## NaNbO3/Y0.5Bi0.5GaO3 heterojunction on AgNbO3(001)
an ML model of a dielectric-dependent hybrid + SOC results
remark: this method failed a lab check
CBO (second layer relative to the first layer): 1.75 eV

## CaTi36AsSi16N18 in P-6m2
ML-r2SCAN results
E_form: -1.32 eV/atom

## ReAg2(001) in I4/mmm
ML-r2SCAN results
work function Φ: 3.97 eV

## Bi4PtGe5O18 in Pm
ML-HSE06 results
E_form: -1.37 eV/atom